To the reader: each result here is what a machine-learned model estimates the named functional would give, not a calculation or measurement. Some random noise has been added.

Using estimated HSE06, we find that the pair binding energy for the first-neighbour pair formed by Sb substituting for As and the S_As substitutional defect in BAs (remark: all defects neutral) is 0.31 eV.
Going by estimated HSE06, the pair binding energy (energy of the isolated neutral defects minus that of the neutral pair) for vanadium occupying one Be site paired with the Sr-on-Be substitution at nearest-neighbour distance in BeO (P63mc) should be about 0.7 eV.
We report the estimated HSE06 complex binding energy (sum of the two neutral formation energies minus that of the neutral pair) for a pair of adjacent defects in zinc-blende AlAs comprising Sb at a site normally held by As and F on the As sublattice as 0.8 eV.
The short answer is that the estimated HSE06 defect-pair binding energy (all species neutral, positive for attraction) for a pair of adjacent defects in ZrSiO4 comprising the S-on-O substitution and an interstitial Zr atom is about 0.4 eV.
